## Ni2Ge(001) on an AlN(11-20) substrate
ML-r2SCAN+rVV10 with HSE06 band edges results
remark: this method failed a lab check
E_c − E_F at the interface: 2.98 eV

## AgTa3S6 (space group Cmc2_1), (1 0 0) slab
ML-r2SCAN meta-GGA results
surface energy σ: 0.26 J/m^2

## Sr3Cr2O6 (space group I4/mmm)
ML-r2SCAN+U results
CBM effective mass: 1.11 m₀

## ZrTi2Ru (space group Immm)
ML-r2SCAN meta-GGA results
compression modulus: 145 GPa

## Ba2CuAsP (space group Cmc2_1)
ML-r2SCAN+rVV10 results
shear modulus μ: 19.2 GPa

## Rb4Zr4Nb10S5O15 (space group Pccm)
ML-HSE06 hybrid DFT results
predicted band gap: 0.62 eV

## SiOF2 (space group C222_1)
ML-r2SCAN meta-GGA results
effective mass of a hole (m*_h): 10.1 m₀

## a-MgO0.73N0.18/InGaAs2
ML-r2SCAN with hybrid band edges results
remark: a learned potential made the glass; this method failed a lab check
band offset CBM(Mg1O0.73N0.18) − CBM(InGaAs2): 1.55 eV

## K8Te6Pd3Au2 (space group P-1)
ML-r2SCAN+rVV10 results
average LTC at 300 K excluding isotope scattering, from r2SCAN Boltzmann transport calculations: 0.48 W/(m·K)

## GaAlP2 (space group I-42d), (1 1 0) slab, from the bulk band edges
ML-HSE06 hybrid DFT results
ionization potential: 6.00 eV

## Cs2Rb3CdPb2F11 (space group P2_12_12_1)
ML-r2SCAN+D4 results
predicted band gap: 4.50 eV

## YInO2Se (space group P2_1/m), oxygen vacancy, under the most favorable growth conditions for the defect
ML-r2SCAN with HSE06 band edges results
remark: further charges may be stable
energy of defect formation with the Fermi level at the gap centre: 0.96 eV

## In0.5Al0.5As/InAs0.25P0.75 on InP(001)
ML-HSE06 + SOC results
remark: this method failed a lab check
band offset CBM(InAs0.25P0.75) − CBM(In0.5Al0.5As): -0.35 eV

## CuAu(101) on top of fluorite-structured CeO2(111)
ML-r2SCAN+rVV10 with HSE06 band edges results
E_c − E_F at the interface: 0.86 eV

## ZrSe2 monolayer supported on Ni(111)
ML-r2SCAN+rVV10 with HSE06 band edges results
remark: this method failed a lab check
E_c − E_F at the interface: 0.30 eV

## Mg2BN2Cl (space group C2/c)
ML-r2SCAN meta-GGA results
shear modulus μ: 30.8 GPa

## Sr4NiSn8 (space group Pmm2)
ML-r2SCAN meta-GGA results
ω_p: 3.87 eV

## ZrNi2Si2 on ZnO(10-10)
ML-r2SCAN with HSE06 band edges results
remark: this method failed a lab check
E_c − E_F at the interface: -0.26 eV

## La2HfTe4S (space group Pnma)
ML-r2SCAN+rVV10 results
shear modulus μ: 32.4 GPa

## K2HgGeCl6 (space group P-1)
ML-r2SCAN+U+rVV10 results
formation energy: -1.43 eV atom⁻¹

## Ca (space group C2/m), dilute Co impurity
ML-r2SCAN+rVV10 results
solution enthalpy referenced to the pure solute element: 1.05 eV

## CsPaAs2 (space group R-3m)
ML-r2SCAN+rVV10 results
CBM effective mass: 7.4 m₀

## Ti5Sn3 on CdZnTe2(001)
ML-r2SCAN meta-GGA results
γ_int: 0.32 J/m^2

## Ta3Nb2B6 (space group Cmmm), (2 0 1) slab
ML-r2SCAN meta-GGA results
work function Φ: 4.38 eV

## CsCr5S8 (space group C2/m)
ML-HSEsol results
ε(0): 11.6

## Zr2Rh on diamond(111)
ML-r2SCAN with HSE06 band edges results
remark: this method failed a lab check
E_c − E_F at the interface: 4.10 eV

## Cs4OAt2 (space group I4/mmm)
ML-r2SCAN+rVV10 results
effective mass of a hole (m*_h): 2.39 m₀

## CaAl2Ge2O8 (space group P-3)
ML-r2SCAN meta-GGA results
predicted band gap: 4.63 eV

## Ge(100) with a Ca3SnO(100) overlayer
ML-r2SCAN+rVV10 with HSE06 band edges results
band offset VBM(Ca3SnO) − VBM(Ge): 0.46 eV

## Mg2Ge3O8 (space group C2/m), oxygen interstitial
ML-HSE06 hybrid DFT results
remark: further charges may be stable
acceptor ionization energy (0/−): 3.81 eV

## melt-quenched amorphous 20.5Al2O3–42.2MgO–37.3SiO2 (mol%)
ML-r2SCAN meta-GGA results
remark: a learned potential made the glass
predicted bandgap energy with band tails included: 4.14 eV

## Sb2Te3 monolayer supported on CoSi2(111)
ML-r2SCAN+rVV10 with HSE06 band edges results
remark: this method failed a lab check
E_c − E_F at the interface: -0.03 eV